Properties predicted by machine learning for real and hypothetical materials

Calculations on KNaSi₃SnO₉ (space group R3m) with ML-r2SCAN yield an electron effective mass m* of 0.5 mₑ.
Calculations on Ag₂MgGeS₄ (space group I4̄) with ML-r2SCAN+rVV10 yield an electron effective mass m* of 0.24 mₑ.
With ML-r2SCAN+rVV10, we obtain for Zn₄Sb₂Te₃ (space group P2₁2₁2) an electron effective mass m* of 0.3 mₑ.
With ML-HSE06 with spin-orbit coupling where it matters, over all directions, we obtain for HfGeMo₄O₁₆ (space group Pmn2₁) an electron effective mass m* of 1.4 mₑ.
With ML-r2SCAN, we obtain for SrMgZn₂F₈ (space group P1̄) an electron effective mass m* of 0.6 mₑ.
Calculations on RaGeF₆ (space group R3̄) with ML-r2SCAN yield an electron effective mass m* of 0.6 mₑ.
With ML-r2SCAN, we obtain for CsPuAlSb3O11 (space group P3m1) an electron effective mass m* of 1.0 mₑ.
With ML-r2SCAN, we obtain for AgAlO₂ (space group P2/m) an electron effective mass m* of 0.5 mₑ.
Calculations on K₅TaTe₃W₄O₂₄ (space group Cm) with ML-r2SCAN+U yield an electron effective mass m* of 2.6 mₑ.
Calculations on KRe₂O₃ (space group P1̄) with ML-r2SCAN yield an electron effective mass m* of 4 mₑ.
With ML-r2SCAN, we obtain for NaKLa₂Ti₄O₁₂ (space group P1) an electron effective mass m* of 1.0 mₑ.
With ML-r2SCAN, we obtain for Cs2NaRhBr6 (space group Fm-3m) an electron effective mass m* of 0.7 mₑ.
Calculations on Si₂₆H₄₀FeN₂O₂ (space group P1̄) with ML-r2SCAN+rVV10 yield an electron effective mass m* of 8 mₑ.
Calculations on C₂₀H₂₄Mn₄I₂O₄Pd (space group P1̄) with ML-r2SCAN+rVV10 yield an electron effective mass m* of 12 mₑ.
Calculations on YSi2TaO8 (space group I-4m2) with ML-r2SCAN yield an electron effective mass m* of 3 mₑ.
With ML-r2SCAN+rVV10, we obtain for CaSn₂S₄ (space group Ama2) an electron effective mass m* of 0.6 mₑ.